Machine-learned estimates follow: all values approximate what the named method would give, and none is a calculation or measurement. Some random noise has been added.

Within the ML-HSE06 approximation, the defect-defect binding energy for a defect pair in SiGe, ordered as zinc blende (the real alloy is random) with one Al atom in place of a host Si atom next to a single Be atom replacing Ge (remark: all defects neutral) takes the value 0.2 eV.
For the neutral-pair binding energy (positive when the pair is more stable than its separate neutral parts) for Sc occupying one Si site directly beside an interstitial Co atom in silicon, the ML-HSE06 value is about 1.7 eV.
The impurity-modified work of separation obtained with ML-r2SCAN+rVV10 for Ru-ended caesium chloride-type RuSi(111) covered first with 3/4 ML of B and then with Ir(111) (remark: this method has passed no lab check, and failed one on pairs that react) is about 4.4 J/m².
At the ML-r2SCAN level, the dopant segregation energy for an interstitial Ru atom at the plane of contact between Sc5Si3 and Si(111) (remark: an idealized interface) is about -3.2 eV.
Using ML-r2SCAN, we find that the relaxed separation work for rock salt-type SrO(001) covered first with 3.4e14 F atoms per square centimetre and then with In(101) (remark: not checked against measurements) is 0.7 J/m².
For one Te atom in place of a host Si atom in the interfacial region of PtGe/Si(001) (remark: an idealized interface), we find the ML-r2SCAN segregation energy per dopant atom to be about -1.3 eV.
The ML-HSE06 neutral binding energy (referenced to the two isolated neutral defects, positive if pairing is favoured) for an extra Hf atom on the monolayer and Br on the Se sublattice in adjacent positions in the monolayer WSe2 lattice is 3.2 eV.
If you need the binding energy (energy released when two neutral defects form a neutral pair) for the Nb_i defect with substitutional Co on the Sc site as its nearest neighbour in Sc2O3, ML-HSE06 gives 4.3 eV.
In the case of the vacancy-centred Ge4V cluster in silicon after capturing Ta at an interstitial site, the incremental binding energy (separate cluster and interstitial minus the combined complex, all neutral) from ML-HSE06 is 2.7 eV.
We report the ML-HSE06 pair stabilization energy (energy saved by combining two neutral defects into a neutral complex) for the first-neighbour pair formed by one Co atom in an interstitial position and one Sb atom in place of a host Sn atom in litharge-type SnO as -0.19 eV.
ML-HSE06 defect binding energy (pair and separate parts all uncharged, positive means bound) for a pair of adjacent defects in InGaAs2 (P-4m2) comprising substitutional Ba on the Ga site and Zn substituting for In: about 0.5 eV.
Using ML-r2SCAN+rVV10, we find that the relaxed work of separation (cost per unit area of detaching the film, with the impurity on the more favourable face) for litharge-type PbO(001) coated with Ru(0001), with F at an areal density of 12.6 nm^-2 at the boundary (remark: this method failed a lab check: a work of adhesion's change between two substrates) is about 1.2 J/m2.
